Estimates for ideal, clean interfaces

compound  method  remark  work of separation [J/m²]
Pm-3m HfIr3(111) on Fd-3m ZrW2(111)  ML-estimated r²SCAN+rVV10  -  6.01
cubic Nb3Pt (110)/tetragonal TiAl (101) interface  ML-estimated r²SCAN+rVV10  -  4.13
tetragonal CoPt (100)/trigonal PtSe2 (0001) interface  ML-estimated r²SCAN+rVV10  -  1.76
cubic V3Si (100)/trirutile MgTa2O6 (100) interface  ML-estimated r²SCAN+rVV10  this method failed a lab check: work of separation  2.19
cubic ThN (100)/orthorhombic Cu2GeTe3 (121) interface  ML-estimated r²SCAN+rVV10  -  1.58
hexagonal LaZn5 (10-10)/orthorhombic Zr2Se (010) interface  ML-estimated r²SCAN+rVV10  -  2.42
L12 HfIr3 (100)/cubic PtP2 (100) interface  ML-estimated r²SCAN+rVV10  this method failed a lab check: work of separation  4.51
hexagonal NbN (10-10)/orthorhombic W2C (101) interface  ML-estimated r²SCAN+rVV10  -  3.65